Learned estimates of DFT results for possibly hypothetical materials (not simulated directly)

Within ML-r2SCAN, orthorhombic YPdIn2 (Cmcm) is found to have a spectral reflectance R(λ) at 633 nm of 54.8 %.
monoclinic BaPt2Ge2 (C2/c) was studied in ML-r2SCAN, where its spectral reflectance R(λ) at 633 nm equals 49.0 %.
monoclinic W2Rh3 (C2/m) was studied in ML-r2SCAN, where its spectral reflectance R(λ) at 633 nm equals 64.4 %.
Within ML-r2SCAN, orthorhombic Sr3Rh2Pd2Ge4 (Immm) is found to have a spectral reflectance R(λ) at 633 nm of 51.5 %.